# Neural-network predictions for possibly hypothetical materials (not simulated directly)

ML-hybrid DFT (HSE06) predicts that Ir_S in Ir1 S6 Sc3 (Fdd2) (remark: further charges may be stable) has a (-1/0) level relative to the valence band maximum of 1.04 eV.

ML-DFT (r2SCAN) predicts that B3 Fe5 Mn1 (Cmcm) has a predicted bandgap energy of 0.00 eV.